A fitted model's guesses for known or invented materials (not simulated directly).

ML-r²SCAN gives ordered ScGa0.5Al0.5Te3 [Cm] a bulk elastic modulus of 25.9 GPa.